Estimated by a model fitted to DFT

| Formula | Theory | Remark | Work of separation [J/m²] |
|---|---|---|---|
| P63/mmc Ti2AlN (0001) deposited on F-43m YNiSb (110) | ML-estimated r2SCAN+rVV10 | this method failed a lab check: work of separation | 3.25 |
| Ia-3 La2O3 (110) deposited on R3m BaTiO3 (11-20) | ML-estimated r2SCAN+rVV10 | - | 1.72 |
| P4/nmm CuMnAs(001) on Fd-3m C(100) | ML-estimated r2SCAN+rVV10 | this method failed a lab check: work of separation | 4.55 |
| Pm-3m ZrRu (111) deposited on Pnma Ni2Ge (100) | ML-estimated r2SCAN+rVV10 | - | 4.03 |
| Fm-3m ScSe (100) deposited on Pm-3n Mo3Ge (100) | ML-estimated r2SCAN+rVV10 | - | 2.05 |
| I4/mmm TiGa3(001) on P21/m Ir4Si5(001) | ML-estimated r2SCAN+rVV10 | - | 3.52 |
| P21/c NdSe2 (100) deposited on F-43m GaSb (100) | ML-estimated r2SCAN+rVV10 | - | 0.86 |
| I41/amd NbBO4 (110) deposited on Fd-3m Ge (100) | ML-estimated r2SCAN+rVV10 | - | 0.81 |